Estimates, from a fitted model

compound | ML-estimated band gap energy [eV]
La3As3Pb2O14, 4.06
Cs0.94Rb0.06TbCdSe3, 2.46
K3Sb1.35Bi0.65Br9, 2.35
RbDyZnS3, 3.27
Bi1.12Te1.8Sb0.88Se1.2 [R-3m], 0.23
Co2GeSe4, 0.80
LiCd4Sb3, 0.27
La0.98Pr0.02OBiS2 [P4/nmm], 1.01
Gd0.37Bi0.63FeO3, 1.97
Mg2PrVTe6 [Cmc21], 0.43
SnNF, 2.63
O15Ge23.92Si2.08, 1.85
Li2SWO6, 4.47
Ti1.8Ge1.2Bi3O10.5, 3.31
AlB14Rh, 1.77
Y3.96Sm0.04GeTe4 [C2/m], 0.47